formula; space group; case; method; remark; result
amorphous SiO₂/HfO₂ with a mixed-oxide dipole layer (75% Ga, 25% Sr); -; -; ML-r2SCAN; "a learned potential made the glass; this method failed a lab check; the HfO2 is largely crystalline"; Vt shift -0.32 V
Sr₂ThO₄ (strontium thorium oxide); Pbam; I on the O site, in the growth that favours it most; ML-r2SCAN with HSE06 band edges; further charges may be stable; ΔHf (EF = E_VBM + Eg/2) 1.1 eV
Se₂Si; I2₁3; (110)-oriented surface; ML-r2SCAN+rVV10; -; surface energy per unit area 0.3 J/m²
Zr₂Si on InAlAs₂(110); -; -; ML-r2SCAN; -; interfacial energy σ 0.5 J/m²
melt-quenched amorphous Nb₃₂S₆₈; -; -; ML-r2SCAN; a learned potential made the glass; static k value 16
Li₃Ga₂N₃ (lithium gallium nitride); P3m1; neutral Ga vacancy, Ga-rich; ML-r2SCAN; -; E_f 4.7 eV
Ba₈InPd₂ intermetallic; C2/m; -; ML-r2SCAN; -; predicted band gap 0.0 eV
Ta; Im3̄m; dilute solid solution of titanium; ML-r2SCAN; -; heat of solution ΔH_sol from the pure element 0.3 eV